Estimates, from a fitted model

For each compound: ML-estimated elastic constant C11 [GPa]; ML-estimated thermal conductivity k [W/(m K)]
Zr<sub>0.41</sub>Sn<sub>0.59</sub>O<sub>2</sub> 318 19.6
VErS<sub>4</sub> 104 2.24
Co1.92Mn2.08 238 51
Co<sub>2</sub>LuB<sub>2</sub>O 365 12.8
KCsF2 57 1.23
Ta<sub>3</sub>Sb<sub>6.5</sub>C<sub>0.5</sub> 218 5.8
Mo<sub>3</sub>Sb<sub>3.9</sub>Te<sub>3.1</sub> 166 3.36
NiPtFe 264 65